Surrogate-model predictions

Formula, Functional, Remark, Ideal work of separation [J m-2]
Pnnm Pd2B(101) on P63mc AlN(11-20), ML-estimated r2SCAN+rVV10, this method failed a lab check: work of separation, 1.92
ZnSnAs2 (110)/AgAuF4 (101) interface, ML-estimated r2SCAN+rVV10, -, 1.28
LaSeF (0001)/rhombohedral Ga2O3 (0001) interface, ML-estimated r2SCAN+rVV10, -, 1.56
Pt3Ge (112)/PbTe (110) interface, ML-estimated r2SCAN+rVV10, this method failed a lab check: work of separation, 1.48
TaO2 (101)/ZrCl2 (0001) interface, ML-estimated r2SCAN+rVV10, this method failed a lab check: work of separation, 0.4
SnO2 (101) (rutile type) with a Pt (001) overlayer, ML-estimated r2SCAN+rVV10, this method failed a lab check: a work of adhesion's change between two substrates, 2.06
ZrPtGe (100)/CsPbCl3 (100) interface, ML-estimated r2SCAN+rVV10, this method failed a lab check: work of separation, 1.9
bcc W (100)/SrPd5 (0001) interface, ML-estimated r2SCAN+rVV10, -, 4.91
CaSnO3 (001) (orthorhombic perovskite type) with a NiAl (110) overlayer, ML-estimated r2SCAN+rVV10, this method failed a lab check: a work of adhesion's change between two substrates, 2.01
Pd5B2 (100)/ZrS3 (001) interface, ML-estimated r2SCAN+rVV10, this method failed a lab check: work of separation, 1.12
LuRh2 (100)/4H SiC (11-20) interface, ML-estimated r2SCAN+rVV10, this method failed a lab check: work of separation, 3.36
Ir3Ge7 (110)/Cs (110) interface, ML-estimated r2SCAN+rVV10, -, 1.24
NbTe4 (100)/NbIr3 (110) interface, ML-estimated r2SCAN+rVV10, -, 2.33
ZrPtGe (100)/Yb (100) interface, ML-estimated r2SCAN+rVV10, -, 2.88
Ti8Se3 (001)/Ir (110) interface, ML-estimated r2SCAN+rVV10, -, 5.11
cubic ZnS (110)/Ca2Ga2O5 (010) interface, ML-estimated r2SCAN+rVV10, -, 1.3
Pm-3m KHgF3(110) on Pm-3m LaAlO3(110), ML-estimated r2SCAN+rVV10, -, 1.88
Ti5Si3 (10−10) (Mn5Si3 type) with a K (110) overlayer, ML-estimated r2SCAN+rVV10, "this method has passed no lab check, and failed one on pairs that react", 1.13
CuGaSe2 (101)/Tm2O2S (0001) interface, ML-estimated r2SCAN+rVV10, -, 0.44
In (110)/BaPd (010) interface, ML-estimated r2SCAN+rVV10, -, 1.32
LiF (001) (rock salt type) with a Sc (0001) overlayer, ML-estimated r2SCAN+rVV10, this method failed a lab check: a work of adhesion's change between two substrates, 0.59
RbTmO2 (0001)/orthorhombic SrZrO3 (010) interface, ML-estimated r2SCAN+rVV10, -, 0.34
Pm-3m YZn(110) on R-3m KTbS2(10-14), ML-estimated r2SCAN+rVV10, this method failed a lab check: work of separation, 1.32
Ti(0001) on CeO2(110) (fluorite structure), ML-estimated r2SCAN+rVV10, this method failed a lab check: a work of adhesion's change between two substrates, 3.68